According to an ML model of the study of adsorption in HSE06 (starting from r²SCAN+rVV10's structures), the (010) surface of Mg2CdTe3 (Cc, no. 9) has a ΔE_O* (HSE06) of 1.2 eV.
At the ML-r²SCAN+rVV10 level, the TaMnTe3 homobilayer (remark: this method failed a lab check) shows a W_sep of 0.33 J/m^2.
According to ML-r2SCAN, the (100) surface of Ho2BC2 (I4/mmm, no. 139) has a work function Φ of 2.9 eV.
At the ML-r2SCAN level, the (101) surface of Gd2Mg2SiGeBi2O12 (P-1, no. 2) shows a surface energy σ of 1.0 J/m^2.
According to ML-r2SCAN, ZnGaCu6 (Pmm2, no. 25) has a plasma frequency ωp of 8.0 eV.
At the ML-r2SCAN level, Mo7GaSeS14 (Pc, no. 7) (at 300 kelvin) shows a monoisotopic lattice thermal conductivity of 17 W m-1 K-1.
According to ML-r2SCAN, BiPt2KFr3Sb3 (P21/m, no. 11) has an ε∞ of 8.
At the ML-HSE06 level, CoCl2·2H2O (C2/m, no. 12) shows an ε∞ of 2.8.
At the ML-DD-r²SCANH with spin-orbit coupling level, Sn3TiZr12O32 (I-43m, no. 217) shows an estimated E_gap of 5.8 eV.
At the ML-r2SCAN level, La4Au2O9 (P-421c) shows a B0 of 118 GPa.
At the ML-r2SCAN level, RuBa3N3 (Cmcm, no. 63) shows an estimated E_gap of 0.0 eV.
At the ML-r²SCAN+rVV10 level, hexagonal AuSn(10-11) grown on trigonal Se(10-10) (remark: this method failed a lab check) shows an ideal work of separation of 0.7 J/m^2.